{"compound": "Cd4ZnS5", "space_group": "R3m", "system": "(01-12) surface, from the bulk band edges", "method": "ML-HSE06 hybrid DFT", "valence band maximum below the vacuum level [eV]": 6.6}
{"compound": "Ta3V on amorphous SiO2", "method": "ML-r2SCAN meta-GGA", "remark": "a learned potential made the glass; this method failed a lab check", "effective work function [eV]": 4.0}
{"compound": "DyNi₆Ge₄", "space_group": "#187", "method": "ML-r2SCAN meta-GGA", "remark": "4f levels left out", "predicted bandgap energy [eV]": 0.0}
{"compound": "B-terminated aluminium diboride-structured HfB₂(0001)/Ru(0001) interface", "method": "ML-r2SCAN+rVV10", "remark": "this method failed a lab check", "interface separation energy [J/m²]": 5.5}
{"compound": "KLi₂Sb", "space_group": "#225", "method": "ML-r2SCAN+rVV10", "B0 [GPa]": 24}
{"compound": "rutile-structured SnO₂(100)/Bi(0001) interface", "method": "ML-r2SCAN+rVV10 with HSE06 band edges", "electron barrier height [eV]": -0.6}
{"compound": "LaMg2GaO5", "space_group": "P-1", "system": "Cl on O's site", "method": "ML-HSE06 hybrid DFT", "remark": "further charges may be stable", "trap level Et − Ev (+1/0) [eV]": 4.8}
{"compound": "orthorhombic BaZnF₄(010) grown on cubic Ge(100)", "method": "ML-r2SCAN+rVV10 with HSE06 band edges", "valence-band offset (BaZnF₄ minus Ge) [eV]": -5.5}